Si0.125Ge0.875/Si0.1875Ge0.6875Sn0.125 on In0.625Ga0.375P(001)
functional: ML-HSE06 + SOC
remark: this method failed a lab check
conduction band lineup (second layer measured from the first layer): 0.04 eV

Zn$_{2}$InTaO$_{6}$ (space group R3)
functional: ML-r²SCAN
average electron effective mass: 0.38 m0